Neural-network predictions for possibly hypothetical materials:

crystal, symmetry, theory, remark, top zone-centre optical mode [1/cm]
HgZn2NpO6, P-1, ML-DFT (r2SCAN), without LO-TO splitting, 755